Task: estimate the ML-HSE result for a (201) slab of Ti<sub>23</sub>RuO<sub>48</sub> [#8] (from the bulk band edges).
Answer: ionization energy 7.18 eV